# Approximate values from a learned model for known or invented materials (not first-principles results)

When Ge and Gd on each other's sites in GdCoGe in Pnma (charge: 0) is calculated with ML-r²SCAN, the formation energy of a close antisite pair is 3.6 eV.
When TlTeO6P in Fddd, no. 70 is calculated with ML-r²SCAN (remark: without LO-TO splitting), the maximum zone-center phonon frequency (no LO-TO splitting) is 1102 cm^-1.
We ran ML-r²SCAN on KMgAlBiAs4 in P-4 and found that its formation enthalpy is -0.4 eV/atom.
We ran ML-GGA-PBEsol on NaCl-type HfO and found that its formation enthalpy is -2.3 eV/atom.